Estimates, from a fitted model

compound | ML-estimated shear modulus [GPa]
neodymium gallium aluminum oxide (NdGa$_{0.85}$Al$_{0.15}$O$_{3}$) 80
Mn$_{3}$Os intermetallic 100
Mg$_{0.99}$Sn$_{0.01}$ intermetallic 18
NbPCr$_{2}$O$_{8}$ 79
Mn2Si 100
BaNd$_{2}$Al$_{2}$Fe$_{2}$O$_{10}$ 74
Tm$_{2}$VCr$_{4}$TeO$_{16}$ 69
Cd$_{0.05}$Mg$_{1.95}$Si$_{0.44}$Sn$_{0.55}$Bi$_{0.01}$ 38
Ge$_{2}$Mg$_{2}$Zr 50
iron chromium oxide (Fe$_{0.09}$Cr$_{1.91}$O$_{3}$) [No. 167] 110
lanthanum calcium aluminum oxide (La$_{2}$CaAl$_{2}$O$_{7}$) 100
ordered CoBr$_{0.25}$Cl$_{0.75}$O 22
GeInAlS$_{4}$ 17
MnSiRu 100
indium aluminum antimonide (In$_{0.02}$Al$_{0.98}$Sb) 31
Ge$_{4}$As$_{3}$ 36